Machine-learning estimates for possibly hypothetical materials (not first-principles results):

compound, symmetry, system, functional, remark, result
CsMgBr3, P1, -, ML-r2SCAN+U+rVV10 and HSE06, -, highest polar longitudinal optical phonon frequency 319 cm^-1
Mg6Ti2Al5Zn6Ga5, P6322, -, ML-DFT (r2SCAN), "probably metallic, and in good metals electrons carry most of the heat", minimum lattice thermal conductivity κ_min 0.99 W m-1 K-1
ReAl6, Cmcm, -, ML-DFT (r2SCAN), -, C11 228 GPa
Rb3BO3, P21/c, -, ML-DFT (r2SCAN), -, mdh* 14.6 m_e
InPd11Ni2Te4, P4/mmm, -, ML-DFT (r2SCAN), -, mean imaginary dielectric constant ε₂ due to interband transitions at wavelengths of 800 to 2500 nm 43.7
SnNa2Te3O11, P21/c, at 300 K, ML-DFT (r2SCAN), -, wavenumber below which vibrational modes carry 50% of the heat current 53.2 cm^-1
Sr3Ge6O9N4, P3, -, ML-DFT (r2SCAN), -, phonon contribution to the Helmholtz free energy (T = 600 K) -51 meV per atom
Au3MgBa2P4, P-4m2, -, ML-DFT (r2SCAN), -, DOS at EF 0.175 per eV per atom